However they are worded, all statements below give machine-learned estimates of the named method's results, not calculations or measurements. Some random noise has been added.

Here the trap binding energy (last interstitial only, all species neutral, positive if trapped) for a vacancy decorated with two Ge on adjacent substitutional sites in diamond cubic Si (Fd-3m, cubic) after capturing ruthenium at an interstitial site is given by ML-predicted HSE06 hybrid DFT as 3.81 eV.
For interstitial Na next to interstitial Ti in diamond cubic Si (Fd-3m), the ML-predicted HSE06 hybrid DFT complex binding energy (neutral pair from neutral constituents, energy cost of separating the pair) is 1.23 eV.
The predicted pair binding energy (neutral defects, isolated defects minus complex) for a nearest-neighbor As_Ge–Mg_Ge pair in diamond-cubic germanium (Fd-3m, No. 227), using ML-predicted HSE06 hybrid DFT, is about 2.05 eV.
The short answer is that the ML-predicted HSE06 hybrid DFT binding energy of the complex (positive means attraction) for neutral defects for Au on Si's site next to Nb on Si's site in zinc-blende SiGe (F-43m, an ordered alloy) is 1.24 eV.
Using ML-predicted HSE06 hybrid DFT, we find that the binding energy (neutral pair from neutral constituents, > 0 is attractive) for Fe on Ge's site next to interstitial Fe in zinc-blende SiGe (F-43m, an ordered alloy) is 1.9 eV.
The ML-predicted HSE06 hybrid DFT number for the interstitial trapping energy of a cluster of three Be substituted next to a vacancy in diamond cubic Si (Fd-3m) with the O_i defect attached (remark: all defects neutral) is 2.9 eV.
Checked the ML-predicted HSE06 hybrid DFT association energy (neutral pair from neutral constituents, energy cost of separating the pair) for H_Si-Ag_i in zinc-blende SiGe (an ordered alloy) and got 3.0 eV.
In the case of the Li–Fe complex (Li<sub>Ge</sub>–Fe<sub>i</sub>) in zinc blende Si<sub>0.5</sub>Ge<sub>0.5</sub> (an ordered alloy), the binding energy (positive if they attract) (between neutral defects) from ML-predicted HSE06 hybrid DFT is about 3.99 eV.
What does ML-predicted HSE06 hybrid DFT give for the interstitial detachment energy (cost of moving the added interstitial far from the cluster, all species neutral) of the Cl_i defect trapped by a dopant-vacancy complex of composition Mg4V in diamond cubic Si (Fd-3m)? 5.55 eV.
With the ML-predicted HSE06 hybrid DFT functional, the association energy for neutral pair from neutral constituents (isolated defects minus complex) for an interstitial Li atom complexed with an interstitial Na atom in diamond-cubic Ge works out to 0.9 eV.
ML-predicted HSE06 hybrid DFT predicts the interstitial-to-cluster binding energy for germanium containing interstitial aluminum attached to the vacancy-dopant cluster ZnV (remark: all defects neutral) to be about 4.8 eV.
For reference, the ML-predicted HSE06 hybrid DFT E$_{bind}$ for neutral pair from neutral constituents (positive means attraction) for a defect pair of substitutional Ta and interstitial C in diamond cubic elemental silicon is 3.0 eV.
ML-predicted HSE06 hybrid DFT attachment energy (one extra neutral interstitial joining a neutral cluster, positive if bound) for Ge containing interstitial platinum attached to a cluster of two Be substituted next to a vacancy: about 4.0 eV.
ML-predicted HSE06 hybrid DFT | one molybdenum atom in an interstitial position added to the vacancy-dopant cluster Mg4V in diamond-cubic Ge | trap binding energy (last interstitial only, all species neutral, positive if trapped) | about 2.1 eV
